Predictions of a model fitted to DFT for possibly hypothetical materials (not first-principles results).

trinickel bis(arsenate) (Ni$_3$(AsO$_4$)$_2$) in P2$_1$/c
functional: ML-r²SCAN+U shifted to the HSE06 gap
Abbe number: 39

Hg(SH)I in P63mc
functional: ML-r²SCAN+rVV10 and r²SCAN
largest harvesting figure: 0.5 GPa